Estimates for ideal, clean interfaces

At the estimated r²SCAN+rVV10 level, a Fm-3m Al(111)/P4₁32 Nb₃Al₂C(100) junction shows an ideal work of separation of 3.32 J/m^2.
According to estimated r²SCAN+rVV10, P-3m1 Rb2PtC2(11-20) on P21 Te2O5(001) has an ideal work of separation of 1.36 J/m^2.
According to estimated r²SCAN+rVV10, a Fm-3m LaH₂(111)/Fd-3m YRh₂(111) junction has an ideal work of separation of 2.18 J/m^2.
According to estimated r²SCAN+rVV10, Cmcm Y3Ge4(001) on I41/a CaZnF4(101) (remark: this method failed a lab check: work of separation) has an ideal work of separation of 1.79 J/m^2.